Crystal; Symmetry; Method; Cohesive energy [eV/atom]
BFeRe; Pnma, no. 62; ML-r2SCAN; 6.34